tetragonal ordered BaMg0.5Zn1.5Sb2 [P-4m2]
functional: ML-r2SCAN+rVV10
Drude plasma frequency: 3.48 eV

Na6InAs3 [C2/m]
functional: ML-r2SCAN+rVV10
bulk modulus B0: 27.1 GPa

Ca2Ga5NiPAu2 [I-4m2]
functional: ML-r2SCAN meta-GGA
Drude plasma frequency: 4.59 eV

Ni3Ti2O7 [Cmc21]
functional: ML-r2SCAN meta-GGA
average lattice thermal conductivity κL at room temperature without isotope scattering (Boltzmann transport equation, r2SCAN): 5.6 W/(m·K)

cubic InHfLi2 [Fm-3m]
functional: ML-r2SCAN meta-GGA
shear modulus μ: 33.8 GPa

IrPt on an amorphous ZrO2 substrate, with 4.5 O/nm² at the interface
functional: ML-r2SCAN meta-GGA
remark: a learned potential made the glass
unrelaxed W_sep: 2.21 J/m^2

R-3 La4Ti3O12(01-12) on Pnma Sr3SiO(010)
functional: ML-r2SCAN+rVV10 with HSE06 band edges
valence band lineup (La4Ti3O12 measured from Sr3SiO): -3.99 eV

tetragonal Ag8Cu [I4/mmm]
functional: ML-r2SCAN, quasi-harmonic to first order
r2SCAN-calculated average linear thermal expansivity at room temperature: 19.8 ×10⁻⁶ K⁻¹

monoclinic Al2Sr3As4 [C2/c], Al on the Sr site
functional: ML-r2SCAN with HSE06 band edges
remark: further charges may be stable
(0/-) charge transition level above the VBM: 1.18 eV

tetragonal HgTe [I4/mcm], (101) surface
functional: ML-r2SCAN meta-GGA
E_surf: 0.14 J/m^2

rhombohedral Ta3CuLa3PbO14 [R-3m], temperature: 300
functional: ML-r2SCAN meta-GGA
average lattice thermal conductivity κL at room temperature without isotope scattering (Boltzmann transport equation, r2SCAN): 1.58 W/(m·K)

orthorhombic SnNi2Se3 [Imm2], Ni diffusion via vacancies, path: the easiest
functional: ML-r2SCAN on a learned potential's paths
barrier height for migration: 0.86 eV

monoclinic Rb2GeTe2Se [C2/m]
functional: ML-r2SCAN+rVV10
enthalpy of formation: -0.85 eV/atom

Ge0.75Si0.25–Ge0.59375Si0.40625 heterointerface, coherently strained to (001)-oriented Si0.75Ge0.25
functional: ML-HSE06 + SOC
remark: this method failed a lab check
conduction band lineup (Si0.40625Ge0.59375 measured from Si0.25Ge0.75): -0.06 eV

monoclinic Ge2ZrO6 [C2/c]
functional: ML-r2SCAN meta-GGA
εs: 9.4

a-Nb–B–P (26 at.% Nb, 18 at.% B and 56 at.% P)
functional: ML-r2SCAN meta-GGA
remark: a learned potential made the glass
mass density (ρ): 4.93 g/cm^3

tetragonal SrMgF4 [I4/mcm], (112) surface
functional: ML-r2SCAN meta-GGA
ionization potential: 8.35 eV

Au(110)/single-layer SnS2
functional: ML-r2SCAN+rVV10
unrelaxed work of adhesion: 0.82 J/m^2

triclinic P20H28N6O6S2 [P-1]
functional: ML-r2SCAN+rVV10
effective hole mass: 6.4 mₑ

monoclinic Ca2NF [P2_1/c]
functional: ML-r2SCAN meta-GGA
remark: without LO-TO splitting
highest-frequency Γ mode without LO–TO splitting: 517 1/cm

orthorhombic Cs2AsH [Pnma]
functional: ML-r2SCAN+rVV10
conduction-band effective mass: 0.39 mₑ

Rh3N [P6322], neutral Rh vacancy, Rh-rich
functional: ML-r2SCAN meta-GGA
formation enthalpy: 0.80 eV

Pt(111)/ζ-Fe2N-structured Mo2C(110) interface
functional: ML-r2SCAN+rVV10
remark: this method failed a lab check
separation work: 4.53 J/m^2

AgNbO3–Sr0.5Pb0.5Zr0.25Sn0.75O3 heterointerface, coherently strained to (001)-oriented NaTaO3
functional: an ML model of a dielectric-dependent hybrid + SOC
remark: this method failed a lab check
conduction band lineup (Sr0.5Pb0.5Zr0.25Sn0.75O3 measured from AgNbO3): 1.92 eV

orthorhombic Al6Pt7Zr6 [C222], (101) surface
functional: ML-r2SCAN meta-GGA
E_vac − EF: 4.14 eV

orthorhombic Co3Hf [Pmma]
functional: ML-r2SCAN meta-GGA
predicted band-gap energy: 0.00 eV

AgSbSO2F6 [P21/c]
functional: ML-r2SCAN meta-GGA
conduction-band effective mass: 14.8 mₑ

triclinic Cr8CaPb7O32 [P1]
functional: ML-r2SCAN meta-GGA
enthalpy of formation: -1.86 eV/atom

Sn2OH3 [Pnma]
functional: ML-r2SCAN+U
conduction-band effective mass: 0.45 mₑ

Mo, Mn as a dilute alloying solute
functional: ML-r2SCAN meta-GGA
solution energy referenced to the solute's elemental chemical potential: 0.24 eV

Lu5Hf21GaTe32 [P63/m], (12-31) surface
functional: ML-r2SCAN meta-GGA
E_vac − EF: 3.91 eV

C8H6N2S6 [P21/c]
functional: ML-r2SCAN+rVV10
conduction-band effective mass: 3.1 mₑ